Estimated by a model fitted to DFT

{"formula": "cubic Nb(110)/monoclinic Cu6Sn5(001) stack", "xc": "ML-predicted r2SCAN+rVV10", "work of separation [J/m²]": 3}
{"formula": "tetragonal MgGeAs2(001)/cubic SrF2(110) stack", "xc": "ML-predicted r2SCAN+rVV10", "work of separation [J/m²]": 0.5}
{"formula": "tetragonal V3S(100)/tetragonal Ta2Ni(110) stack", "xc": "ML-predicted r2SCAN+rVV10", "work of separation [J/m²]": 4.6}
{"formula": "cubic V(110)/tetragonal Ni3P(100) stack", "xc": "ML-predicted r2SCAN+rVV10", "work of separation [J/m²]": 5.1}